Machine-learning estimates, not calculations

crystal	method	remark	work of separation W$_{sep}$ [J m-2]
Au(111)/MgAl$_{2}$O$_{4}$(001)	ML-estimated r2SCAN+rVV10	this method failed a lab check: a work of adhesion's change between two substrates	0.7
Ti$_{3}$B$_{4}$(001) on a HfRu(100) substrate	ML-estimated r2SCAN+rVV10	-	4.2
Ti$_{2}$InN(0001) on a TiSi$_{2}$(001) (Fddd) substrate	ML-estimated r2SCAN+rVV10	-	4.3
InGaO$_{3}$(0001) on a Sb$_{2}$Te$_{3}$(0001) substrate	ML-estimated r2SCAN+rVV10	-	0.3
Co$_{2}$AlSi$_{2}$(01-11) on a LaRu$_{2}$(110) substrate	ML-estimated r2SCAN+rVV10	-	3.7
Pt$_{3}$Ge$_{2}$(101) on a TaNi$_{2}$(110) substrate	ML-estimated r2SCAN+rVV10	-	3.4
Pm-3n Mo3Si(111) on Pm-3n Mo3Ge(100)	ML-estimated r2SCAN+rVV10	-	4.8
Fm-3m ScS(100) on Pnma Sb2Se3(100)	ML-estimated r2SCAN+rVV10	this method failed a lab check: work of separation	0.7
Ta(110)/GaPO$_{4}$(01−12)	ML-estimated r2SCAN+rVV10	this method failed a lab check: a work of adhesion's change between two substrates	2.3
BaAg$_{2}$(121) on a HfB$_{2}$(10-11) substrate	ML-estimated r2SCAN+rVV10	-	2
Re(0001) on ZrO2(001) (baddeleyite structure)	ML-estimated r2SCAN+rVV10	this method failed a lab check: a work of adhesion's change between two substrates	1.7
Ni$_{2}$Ge(001) on a Zr$_{3}$O(10-11) substrate	ML-estimated r2SCAN+rVV10	-	4.3
Ti$_{5}$Si$_{3}$(10-10) on a Nb$_{5}$Ge$_{3}$(110) substrate	ML-estimated r2SCAN+rVV10	-	4.3
Ta$_{2}$N(11-2-1) on a TiO$_{2}$(101) (P4$_{2}$/mnm) substrate	ML-estimated r2SCAN+rVV10	this method failed a lab check: work of separation	2.8
cubic La(111) on a hexagonal BN(0001) substrate	ML-estimated r2SCAN+rVV10	this method failed a lab check: work of separation	0.4
YPd$_{3}$(100) on an IrGe(001) substrate	ML-estimated r2SCAN+rVV10	-	3
YMg(111) on a LaMg$_{3}$(111) substrate	ML-estimated r2SCAN+rVV10	-	2.5
Ac(100) on a V$_{2}$AlC(0001) substrate	ML-estimated r2SCAN+rVV10	-	2.6
ScRh$_{3}$(110) on a CaF$_{2}$(110) substrate	ML-estimated r2SCAN+rVV10	this method failed a lab check: work of separation	1.3
SnS$_{2}$(0001) on a Ca$_{2}$Pt$_{3}$O$_{8}$(0001) substrate	ML-estimated r2SCAN+rVV10	-	0.6
LaCuO$_{3}$(01-12) on a W$_{2}$B(001) substrate	ML-estimated r2SCAN+rVV10	-	6.5
Cd(0001) on a cubic HfO$_{2}$(110) substrate	ML-estimated r2SCAN+rVV10	this method failed a lab check: work of separation	0.7
P42/mnm IrO2(110) on Cmce Ga(001)	ML-estimated r2SCAN+rVV10	-	2.3
Fm-3m HoTe(100) on P-6m2 ZrTe(10-10)	ML-estimated r2SCAN+rVV10	-	0.7
HfW$_{2}$(111) on a Co$_{2}$AlSi$_{2}$(11-20) substrate	ML-estimated r2SCAN+rVV10	-	4.6
NbGa$_{3}$(001) on a BaMoO$_{4}$(001) substrate	ML-estimated r2SCAN+rVV10	this method failed a lab check: work of separation	1.2
SnF$_{3}$(100) on a LuNiSb(100) substrate	ML-estimated r2SCAN+rVV10	-	1
Y$_{3}$Ge$_{4}$(001) on a BaCu$_{2}$Se$_{2}$(100) substrate	ML-estimated r2SCAN+rVV10	this method failed a lab check: work of separation	2.3
Na(110) on a TiSi$_{2}$(001) (Cmcm) substrate	ML-estimated r2SCAN+rVV10	-	1.1
TeO$_{2}$(101) on a CaSb$_{2}$O$_{6}$(11-20) substrate	ML-estimated r2SCAN+rVV10	-	1.2
I4/m Zr5Te4(100) on R3m InSe(0001)	ML-estimated r2SCAN+rVV10	this method failed a lab check: work of separation	0.2
Pna21 LiB3O5(100) on I41/a SrMoO4(112)	ML-estimated r2SCAN+rVV10	-	0.8